Neural-network predictions for materials that may not exist (not calculations).

Cs2AgSb (Cmcm) was studied in ML-r2SCAN+SOC, where its spin splitting of the valence band equals 0.00 meV.